ML-DFT-HSE06 gives Al6 Nb2 O21 V7 in Cm a predicted electronic band gap of 1.6 eV.

ML-DFT-HSE06 gives Ga4 In1 Li1 Te8 in C2 a predicted electronic band gap of 1.5 eV.

ML-DFT-HSE06 gives Lu1 O2 Se1 Y1 in P3m1 a predicted electronic band gap of 3.1 eV.

ML-DFT-HSE06 predicts that C12H16WO7P in P-1 has a predicted electronic band gap of 3.0 eV.

ML-DFT-HSE06 predicts that Ge3 Sb1 Y1 in P21/m has a predicted electronic band gap of 0.0 eV.

ML-DFT-HSE06 gives Na3AlF6 in P21/c a predicted electronic band gap of 9.6 eV.

ML-DFT-HSE06 gives As2 La4 Se1 Sn1 in P21/m a predicted electronic band gap of 0.0 eV.

ML-DD-r2SCANH with spin-orbit coupling predicts that Cs2CuSF2 in Pnma has a predicted electronic band gap of 3.5 eV.

ML-DFT-HSE06 predicts that Ba2 Bi1 O6 Ta1 in P4mm has a predicted electronic band gap of 2.9 eV.

ML-HSE06+D3 gives C12 F31 I1 N12 V4 in P1 a predicted electronic band gap of 2.5 eV.

ML-DFT-HSE06 predicts that C10H14GeN6O4 in C2/c has a predicted electronic band gap of 4.2 eV.

ML-DFT-HSE06 gives La1 Li1 O6 Sr1 Te1 in P4/mmm a predicted electronic band gap of 5.0 eV.